At the ML-r2SCAN meta-GGA level, a Ta$_2$Nb$_3$B$_6$(1 1 1) slab (#65) shows a specific surface energy of 3.1 J m⁻².
According to ML-r2SCAN+rVV10, a VOSe(0 0 1) slab (#1) has a specific surface energy of 0.2 J m⁻².
At the ML-r2SCAN+rVV10 level, a Tl$_4$NpS$_4$(0 0 1) slab (#12) shows a specific surface energy of 0.3 J m⁻².
At the ML-r2SCAN meta-GGA level, a Ti$_3$BO$_6$(1 0 1) slab (#62) shows a specific surface energy of 1.2 J m⁻².
According to ML-r2SCAN+rVV10, a Ba$_2$LaReO$_6$(1 1 1) slab (#225) has a specific surface energy of 1.3 J m⁻².
According to ML-r2SCAN meta-GGA, the (10-10) surface of HfZr2N (P63/mmc) has a specific surface energy of 1.8 J m⁻².
According to ML-r2SCAN meta-GGA, the (110) surface of Ga2BiAs (I-42d) has a specific surface energy of 0.5 J m⁻².
At the ML-r2SCAN meta-GGA level, a Ba$_4$Sc$_{16}$Zn$_5$Cr$_{15}$(1 1 0) slab (#123) shows a specific surface energy of 1.0 J m⁻².
According to ML-r2SCAN+rVV10, the (001) surface of PtPdAs (Cc) has a specific surface energy of 1.3 J m⁻².
According to ML-r2SCAN meta-GGA, a Zn$_4$In$_4$RuW(0 1 1) slab (#47) has a specific surface energy of 1.0 J m⁻².
According to ML-r2SCAN meta-GGA, a Zr$_2$PoO$_6$(3 1 1) slab (#15) has a specific surface energy of 0.9 J m⁻².
According to ML-r2SCAN+rVV10, the (301) surface of Y4ThAs5 (I4/m) has a specific surface energy of 1.0 J m⁻².
At the ML-r2SCAN meta-GGA level, a GaGe$_{32}$Si$_{31}$(3 1 0) slab (#215) shows a specific surface energy of 1.4 J m⁻².
According to ML-r2SCAN meta-GGA, the (211) surface of PrCuGa3 (I4mm) has a specific surface energy of 1.2 J m⁻².
At the ML-r2SCAN+rVV10 level, a CuAsTe$_3$(1 1 0) slab (#36) shows a specific surface energy of 0.3 J m⁻².
At the ML-r2SCAN meta-GGA level, the (100) surface of Ra2HgTe3 (Pnma) shows a specific surface energy of 0.3 J m⁻².